Estimates for ideal, clean interfaces

{"compound": "orthorhombic Ir2Si(100)/tetragonal SrGa4(101) stack", "method": "ML-predicted r2SCAN+rVV10", "work of separation [J/m²]": 3.48}
{"compound": "hexagonal Zr5Al3C(10-10)/bct In(101) stack", "method": "ML-predicted r2SCAN+rVV10", "work of separation [J/m²]": 2.17}
{"compound": "hexagonal Sm(0001)/trigonal BaMg2Bi2(10-11) stack", "method": "ML-predicted r2SCAN+rVV10", "remark": "this method failed a lab check: work of separation", "work of separation [J/m²]": 1.16}
{"compound": "cubic TiRu(110)/monoclinic NbTe2(20-1) stack", "method": "ML-predicted r2SCAN+rVV10", "work of separation [J/m²]": 2.01}
{"compound": "rhombohedral YOF(01-12)/hexagonal BN(0001) stack", "method": "ML-predicted r2SCAN+rVV10", "work of separation [J/m²]": 0.34}
{"compound": "hexagonal Co(10-10)/orthorhombic BaAg2(011) stack", "method": "ML-predicted r2SCAN+rVV10", "work of separation [J/m²]": 1.99}
{"compound": "3C-Ag(110)/orthorhombic AgCuS(010) stack", "method": "ML-predicted r2SCAN+rVV10", "remark": "this method failed a lab check: work of separation", "work of separation [J/m²]": 1.16}
{"compound": "cubic Ca(100)/orthorhombic perovskite YScO3(001) stack", "method": "ML-predicted r2SCAN+rVV10", "remark": "this method failed a lab check: work of separation", "work of separation [J/m²]": 1.27}
{"compound": "cubic CoSi(111)/hexagonal AlN(0001)B stack", "method": "ML-predicted r2SCAN+rVV10", "remark": "this method failed a lab check: work of separation", "work of separation [J/m²]": 2.87}
{"compound": "Im-3m Cr(100) on P4/mmm TiAl(110)", "method": "ML-predicted r2SCAN+rVV10", "work of separation [J/m²]": 3.79}
{"compound": "hexagonal LaZn5(10-10)/NaCl-type InTe(100) stack", "method": "ML-predicted r2SCAN+rVV10", "work of separation [J/m²]": 1.57}
{"compound": "Pbam Pb3O4(100) on Fm-3m GeTe(110)", "method": "ML-predicted r2SCAN+rVV10", "work of separation [J/m²]": 0.52}
{"compound": "Pa-3 ZnSe2(110) on Fm-3m Ar(110)", "method": "ML-predicted r2SCAN+rVV10", "work of separation [J/m²]": 0.17}
{"compound": "cubic Cu3Au(100)/tetragonal Si3Ge(110) [diamond structure (100)] stack", "method": "ML-predicted r2SCAN+rVV10", "remark": "this method failed a lab check: work of separation", "work of separation [J/m²]": 2.96}
{"compound": "I4/mmm Ba4As2O(001) on I4/mmm Ba2ZrS4(001)", "method": "ML-predicted r2SCAN+rVV10", "work of separation [J/m²]": 0.95}
{"compound": "M-LiTa3O8(110)/monoclinic TaON(100) stack", "method": "ML-predicted r2SCAN+rVV10", "work of separation [J/m²]": 0.94}